Machine-learning estimates, not calculations

Q: What does ML-DFT-HSE06 give for Hf on O's site next to W on Hf's site in monoclinic HfO2 [P21/c]?
A: The binding energy Eb ((Hf_{O}-W_{Hf})′ formed from Hf_{O}′ + W_{Hf}^×, positive means attraction) is 2.43 eV.

Task: estimate the ML-estimated DFT-HSE06 result for a complex of a K interstitial and a Ti-on-Al substitution in sapphire (aluminum oxide).
Answer: binding energy Eb ((Ti_{Al}-K_{i})^•• formed from Ti_{Al}^• + K_{i}^•, positive means attraction) -0.28 eV

Task: estimate the ML-estimated DFT-HSE06 result for a complex of a P-on-Si substitution and an In-on-C substitution in 4H-silicon carbide [P6_3mc, no. 186].
Answer: binding energy Eb (Fermi level at the valence band maximum, positive means attraction) -0.07 eV

Q: What does ML-estimated DFT-HSE06 give for a complex of a substitutional Pd impurity and a substitutional As impurity in diamond cubic silicon?
A: The binding energy Eb ((As_{Si}-Pd_{Si})^• formed from As_{Si}^• + Pd_{Si}^×, positive means attraction) is 0.46 eV.

Task: estimate the ML-DFT-HSE06 result for a complex of a substitutional O impurity and a substitutional N impurity in diamond (carbon).
Answer: binding energy Eb (Fermi level in the middle of the gap, positive means attraction) 2.95 eV